Learned estimates of DFT results for materials that may not exist (not calculations).

V11Si8 (Pnma) | ML-r2SCAN | bulk resistivity at room temperature 132 μΩ·cm